Estimates, from a fitted model

For each compound: ML-estimated room-temperature thermal conductivity [W/(cm K)]; ML-estimated θ_D [K]; ML-estimated shear modulus [gigapascals]; ML-estimated enthalpy of formation from the elements [eV/atom]; ML-estimated mean atomic volume [Å³]
potassium palladium sulfide (K2Pd3S4) = 0.022, 183, 10.2, -0.78, 22.9
Li3PSe3 = 0.012, 225, 12.6, -0.98, 20.8
Mg3Bi2Ge3O12 = 0.022, 391, 44.0, -2.13, 12.92
Ba2GeSb2As = 0.010, 200, 19.8, -0.85, 33.7
gallium ruthenium oxide (Ga2Ru2O7) = 0.067, 554, 88, -1.60, 10.39
Sm(CoAs)2 = 0.13, 324, 60, -0.78, 16.16
YFeGe1.98Si0.02O7 = 0.043, 486, 57, -2.39, 12.15
BiGeTe3 (R-3) = 0.0074, 163, 14.9, -0.18, 32.4
LiIn0.48Lu0.52F4 = 0.023, 353, 31.8, -3.46, 11.67
iron terbium sulfide (FeTb2S4) = 0.016, 292, 32.5, -1.81, 21.7
NdSbO4 (I4_1/amd) = 0.062, 386, 52, -2.62, 14.19
LiY0.8Lu0.2F4 = 0.045, 409, 35.5, -4.06, 11.87
copper cobalt tin sulfide (CuCo0.39Sn1.61S4) = 0.011, 288, 29.1, -0.52, 20.1
Sb6Cl7 (Pnnm) = 0.010, 154, 8.1, -0.62, 30.4
Sm4Ge3O12 = 0.027, 403, 53, -3.04, 13.60
CrAsTe3 = 0.014, 191, 18.9, -0.22, 26.7
CuAlBO4 = 0.09, 719, 97, -2.48, 9.12
calcium gallium antimonide (Ca3GaSb3) = 0.015, 246, 23.9, -0.92, 29.4
KV4EuO12 = 0.025, 356, 28.7, -2.66, 14.55
CoAs2.91N0.09 = 0.10, 416, 92, -0.23, 16.98
neodymium palladium silicide (NdPdSi) (P6_3/mmc) = 0.070, 254, 37.3, -0.98, 20.6
Rb3Cs6La2I3Br12 = 0.0040, 116, 6.0, -2.08, 44.3
CdSO3 = 0.019, 288, 21.0, -1.43, 13.75
CeOS2Sb = 0.009, 256, 29.6, -1.90, 21.3
Nd3Be4Al5Ge2O20 = 0.032, 608, 80, -3.23, 10.81
SrBr = 0.16, 171, 12.7, -1.88, 33.7
YSi2Ni10 (P4/nmm) = 0.16, 438, 81, -0.46, 12.10
ZnSnPSb = 0.030, 279, 30.1, -0.20, 26.3
LaCd4As3 = 0.017, 221, 27.7, -0.51, 24.7
BaLi3Bi2 = 0.018, 210, 22.9, -0.79, 26.4
yttrium holmium sulfide (Y0.2Ho4.8S7) = 0.016, 284, 37.3, -2.35, 22.4
strontium iron oxide (SrFe4O7) = 0.050, 465, 51, -1.98, 12.58